Machine-learning estimates, not calculations

With ML-r²SCAN+rVV10, we obtain for PaN(111) with a TaSi2(0001) overlayer a work of separation of 3.9 J/m². Calculations on Sn2S3(001) with a Cu2ZnGeS4(001) overlayer with ML-r²SCAN+rVV10 yield a work of separation of 0.4 J/m². Calculations on CuPN2(101) with a TiW(100) [bcc (100)] overlayer with ML-r²SCAN+rVV10 (remark: this method failed a lab check: work of separation) yield a work of separation of 4.5 J/m². With ML-r²SCAN+rVV10, we obtain for SmSI(0001) with a CsICl2(12-32) overlayer a work of separation of 0.1 J/m². With ML-r²SCAN+rVV10, we obtain for Pm-3m PrCd(111) on R3m MoS2(0001) (remark: this method failed a lab check: work of separation) a work of separation of 1.4 J/m². With ML-r²SCAN+rVV10, we obtain for tetragonal ZrO2(100) with a HfRu(110) overlayer (remark: this method failed a lab check: work of separation) a work of separation of 2.1 J/m². Calculations on a film of La(001) on BeO(11−20) with ML-r²SCAN+rVV10 (remark: this method failed a lab check: a work of adhesion's change between two substrates) yield a work of separation of 0.9 J/m². Calculations on SnNb2O6(100) with a Mn2Au(110) overlayer with ML-r²SCAN+rVV10 (remark: this method failed a lab check: work of separation) yield a work of separation of 1 J/m². With ML-r²SCAN+rVV10, we obtain for LuMg(111) with a Ti(0001) overlayer a work of separation of 2.8 J/m². With ML-r²SCAN+rVV10, we obtain for Pt2Si3(0001) with a TaP(101) overlayer a work of separation of 2.7 J/m². With ML-r²SCAN+rVV10, we obtain for P63/mmc Ru(0001) on I4/mcm Mo5Si3(101) a work of separation of 5.3 J/m². Calculations on Li3NbO4(100) with a GaSb(100) overlayer with ML-r²SCAN+rVV10 yield a work of separation of 0.6 J/m². With ML-r²SCAN+rVV10, we obtain for Fm-3m VN(100) on I4/mmm In(001) a work of separation of 0.9 J/m². With ML-r²SCAN+rVV10, we obtain for CdCl2(0001) with a Mo2N(100) overlayer (remark: this method failed a lab check: work of separation) a work of separation of 0.4 J/m². With ML-r²SCAN+rVV10, we obtain for I4/mmm TiGa3(101) on I4/mcm TiSb2(110) a work of separation of 2.2 J/m². With ML-r²SCAN+rVV10, we obtain for R-3m Y2C(10-14) on Fm-3m DyH2(110) a work of separation of 1.6 J/m². With ML-r²SCAN+rVV10, we obtain for P6/mmm ZrB2(11-20) on P-421m AgYTe2(101) (remark: this method failed a lab check: work of separation) a work of separation of 1.7 J/m². Calculations on Mo3B2(201) with a Tm(10-11) overlayer with ML-r²SCAN+rVV10 yield a work of separation of 3.8 J/m². With ML-r²SCAN+rVV10, we obtain for Pm-3m CuAu3(110) on Pm-3m YPd3(111) a work of separation of 2.7 J/m². With ML-r²SCAN+rVV10, we obtain for Ta2GaC(0001) with an α-W(111) overlayer a work of separation of 4.9 J/m². Calculations on Au(001) on CaO(110) (rock salt structure) with ML-r²SCAN+rVV10 (remark: this method failed a lab check: a work of adhesion's change between two substrates) yield a work of separation of 1.3 J/m². Calculations on Tm(0001) with a Nb2Se(100) overlayer with ML-r²SCAN+rVV10 yield a work of separation of 2.6 J/m². With ML-r²SCAN+rVV10, we obtain for P63/mmc Re(0001) on P6/mmm YB2(11-20) a work of separation of 3.8 J/m². With ML-r²SCAN+rVV10, we obtain for a film of Ce(001) on NaTaO3(120) (remark: this method failed a lab check: a work of adhesion's change between two substrates) a work of separation of 1.6 J/m².